Surrogate-model predictions for possibly hypothetical materials:

ML-r2SCAN+rVV10 gives monolayer SnSe2 on Rh(111) a unrelaxed work of separation of 3.3 J/m².

ML-r2SCAN+rVV10 predicts that the MoSi2 (110)/1L PtSe2 contact has a unrelaxed work of separation of 1.1 J/m².

ML-r2SCAN+rVV10 gives the TiS2/1L TiS3 contact a unrelaxed work of separation of 0.3 J/m².

ML-r2SCAN+rVV10 gives the ZrSiSe/1L Bi2Se3 contact a unrelaxed work of separation of 0.3 J/m².

ML-r2SCAN+rVV10 predicts that the NbS2/1L SnS contact has a unrelaxed work of separation of 0.5 J/m².

ML-r2SCAN+rVV10 gives the Ru (0001)/1L ZrS3 contact a unrelaxed work of separation of 3.0 J/m².

ML-r2SCAN+rVV10 predicts that the Ag (111)/1L PdSe2 contact has a unrelaxed work of separation of 1.0 J/m².

ML-r2SCAN+rVV10 predicts that the TiSe2/1L PbI2 contact has a unrelaxed work of separation of 0.2 J/m².

ML-r2SCAN+rVV10 gives the AuAl2 (111)/1L BiOCl contact a unrelaxed work of separation of 0.4 J/m².

ML-r2SCAN+rVV10 predicts that the Td-MoTe2/1L PdS2 contact has a unrelaxed work of separation of 0.3 J/m².

ML-r2SCAN+rVV10 gives the TaN (110)/1L WSSe (Se side down) contact a unrelaxed work of separation of 1.1 J/m².

ML-r2SCAN+rVV10 predicts that the Ag (111)/1L ZrSe3 contact has a unrelaxed work of separation of 1.2 J/m².